{"formula": "Si0.65625Ge0.34375/In0.1875Al0.375Ga0.4375P on Si0.90625Ge0.09375(001)", "xc": "ML-HSE06 + spin-orbit coupling", "remark": "this method failed a lab check", "hole barrier from the first layer into the second layer [eV]": 0.60}